# Approximate values from a learned model for known or invented materials (not calculations)

Formula; Space group; Method; Remark; Result
monolayer GaS on Ru(10-10); -; ML-r2SCAN+rVV10 with HSE06 band edges; this method failed a lab check; electron barrier height 0.90 eV
SiO2 with a Zr3Pd overlayer; -; ML-r2SCAN; a learned potential made the glass; W_sep (unrelaxed) 2.71 J/m^2
amorphous La69Ca31 oxide; -; ML-r2SCAN with HSE06's shift; "a learned potential made the glass; this method failed a lab check"; predicted Tauc-plot optical bandgap 4.70 eV
monoclinic Ga8AgCu2; C2/m; ML-r2SCAN; -; plasma energy ħω_p 6.34 eV
B2Se5; C2; ML-r2SCANh; without LO-TO splitting; highest optical phonon frequency at Γ 763 cm-1
amorphous Bi68Ge32 oxide; -; ML-r2SCAN+rVV10; a learned potential made the glass; formation energy -1.48 eV atom⁻¹
triclinic Tl2TeH3OF6; P1; ML-r2SCAN+rVV10 and HSE06; -; total (electronic + ionic) dielectric constant 11.9
silicon magnesium oxynitride glass (Si0.6Mg0.4O1.105N0.33); -; ML-r2SCAN; a learned potential made the glass; formation energy -2.45 eV atom⁻¹
FeLaS2; P1; ML-r2SCAN; -; average lattice thermal conductivity κ_L at 300 K without isotope scattering (Boltzmann transport equation, r2SCAN) 1.64 W/m-K
Sr0.5Pb0.5Sn0.75Ti0.25O3–PbTiO3 heterointerface on a (001) BaTiO3 substrate; -; an ML model of a dielectric-dependent hybrid + spin-orbit coupling; this method failed a lab check; conduction band lineup (PbTiO3 measured from Sr0.5Pb0.5Sn0.75Ti0.25O3) -1.16 eV
monoclinic V2O5 (001)/antifluorite Li2O (111) heterojunction; -; ML-r2SCAN+rVV10 with HSE06 band edges; -; valence band lineup (V2O5 measured from Li2O) -1.66 eV
trigonal NpCaRbBr6; P-31c; ML-r2SCAN+U; without LO-TO splitting; highest optical phonon frequency at Γ 215 cm-1